Estimates, from a fitted model

For each compound: ML-estimated elastic constant C11 [GPa]; ML-estimated characteristic Debye temperature [K]; ML-estimated polycrystalline bulk modulus [GPa]; ML-estimated linear thermal expansion coefficient [10⁻⁶/K]; ML-estimated enthalpy of formation [eV atom⁻¹]
Rb₂LiWCl₇ | 25 171 17.5 31 -1.72
SbSmS₃ | 70 246 50 14 -1.31
RbCuF3 | 72 303 48.5 20 -2.39
Sm₄Ho₆Zr₆O₂₇ | 260 463 154 9 -3.85
MnF | 110 371 72 15 -2.09
Tm₃Co₂₉Si₄N₁₀ | 300 422 208 11 -0.45
Fe₀.₂₈Au₀.₇₂ | 180 191 156 16 0.03
GeAu | 120 182 95 16 -0.01